Properties predicted by machine learning (not simulated directly):

- SnBeAsP(011) surface (space group No. 24), from the bulk band edges: ML-DFT-r2SCAN valence band maximum below the vacuum level 4.85 eV
- amorphous Hf93Sc6Ti1: ML-DFT-r2SCAN (remark: a learned potential made the glass; the modulus is about 15% above a fully relaxed glass's) elastic modulus 83 GPa
- Ga$_4$V$_5$Nb$_3$Ge$_3$(110) surface (space group No. 8): ML-DFT-r2SCAN surface energy γ 1.94 J/m^2
- Zr$_{10}$Si$_3$As$_3$(10$\bar{1}$0) surface (space group No. 189): ML-DFT-r2SCAN surface energy γ 1.76 J/m^2
- amorphous Si88Al12 oxynitride with 40% N: ML-DFT-r2SCAN (remark: a learned potential made the glass) predicted electronic band gap taking tail states into account 3.73 eV
- Zn$_2$CdMgSe$_4$ (space group No. 121), Al on the Mg site (Al$_{\mathrm{Mg}}$): ML-DFT-HSE06 (remark: further charges may be stable) transition level ε(+/0) measured from the VBM 2.44 eV
- SnZnAg$_2$Se$_3$S (space group No. 5), at 300 K: ML-r2SCAN+rVV10 isotope-pure lattice thermal conductivity (LTC) 0.57 W/(m K)
- SnAuAg$_2$S$_4$(101) surface (space group No. 121): ML-RPBE energy of hydrogen adsorption with the revised Perdew–Burke–Ernzerhof (RPBE) functional -0.46 eV
- Zn$_5$P$_3$(33$\bar{1}$) surface (space group No. 15): ML-DFT-r2SCAN work function φ 4.79 eV
- B$_7$Li$_2$Ga$_3$(010) surface (space group No. 71): ML-DFT-r2SCAN work function φ 4.01 eV
- orthorhombic Sr$_3$GeO(010) with a cubic TaC(100) overlayer, lattice match 2: ML-r2SCAN+rVV10 (remark: this method failed a lab check) work of separation per unit area 1.10 J/m^2
- amorphous Si61Sc33La6 oxide: ML-DFT-HSE06 (remark: a learned potential made the glass) predicted electronic band gap taking tail states into account 5.66 eV
- amorphous ZrO$_2$ covered by Be$_3$Nb: ML-DFT-r2SCAN (remark: a learned potential made the glass; this method failed a lab check) effective work function 3.81 eV
- monolayer GaS on Ta2Se: ML-r2SCAN+rVV10 work of adhesion W$_{adh}$ for rigid separation 0.28 J/m^2
- Ca3(BO3)2 (space group R-3c), Be on B's site, in the growth that favours it most: ML-r2SCAN with HSE06 band edges (remark: further charges may be stable) formation energy with the Fermi level at midgap -0.11 eV
- NbFe$_4$Ge$_4$ (space group No. 62): ML-DFT-r2SCAN bulk modulus K 123 GPa
- FeHPo (space group C2/m): ML-r2SCAN+rVV10 m$_h$ 1.03 m_e
- Ga$_4$CaO$_7$ (space group No. 15): ML-DFT-r2SCAN predicted E$_g$ 3.33 eV
- glassy Si$_{0.52}$Nb$_{0.48}$O$_{1.12}$N$_{0.747}$: ML-r2SCAN+rVV10 (remark: a learned potential made the glass) elastic modulus 117 GPa
- ZrScY(102) surface (space group No. 12): ML-DFT-r2SCAN nitrogen adsorption energy calculated with the r²SCAN functional -3.59 eV
- GeAsTe (space group No. 52): ML-r2SCAN and r2SCAN+rVV10 high-frequency dielectric constant 10.4
- Zr3CaH (space group Cmcm): ML-DFT-r2SCAN bulk modulus K 62 GPa
- orthorhombic Tl$_2$BeF$_4$(001)/rhombohedral RbLuS$_2$(10$\bar{1}$1) heterojunction: ML-r2SCAN+rVV10 with HSE06 band edges valence band step from RbLuS$_2$ to Tl$_2$BeF$_4$ -1.80 eV
- glassy (HfO$_2$)$_{0.503}$(Lu$_2$O$_3$)$_{0.189}$(SiO$_2$)$_{0.239}$(Al$_2$O$_3$)$_{0.069}$: ML-r2SCAN with HSE06's shift (remark: a learned potential made the glass; this method failed a lab check) predicted Tauc gap 5.74 eV